Machine-learning estimates, not calculations

Crystal	Method	Remark	W_sep [J m⁻²]
ZrH₂(101) on a NbAu₂(10-10) substrate	ML-estimated r2SCAN+rVV10	-	3.26
F-43m NiMnSb(110) on P42/nmc ZrO2(100)	ML-estimated r2SCAN+rVV10	this method failed a lab check: work of separation	1.38
ZrTe(10-11) on a rhombohedral Al₂O₃(01-12) substrate	ML-estimated r2SCAN+rVV10	this method failed a lab check: work of separation	1.24
Nb(110) on a HoTl(100) substrate	ML-estimated r2SCAN+rVV10	-	3.08
Ta₃AlC₂(0001) on a MgSe(100) substrate	ML-estimated r2SCAN+rVV10	this method failed a lab check: work of separation	1.59
Pm-3m ThRh3(110) on Cmcm SrSn(001)	ML-estimated r2SCAN+rVV10	-	2.59
Y₂O₃(110)/Ni(001) interface	ML-estimated r2SCAN+rVV10	this method failed a lab check: a work of adhesion's change between two substrates	1.66
Al(110) on a NbB₂(0001) substrate	ML-estimated r2SCAN+rVV10	-	3.99